Surrogate-model predictions

Formula; Space group; Case; Theory; Remark; Triple donor level (2+/3+) above Ev [eV]
β-gallium(III) oxide; C2/m; Sr–Re complex (Sr(Ga)–Re(Ga)); ML-estimated HSE06; shallow levels aren't counted; 1.17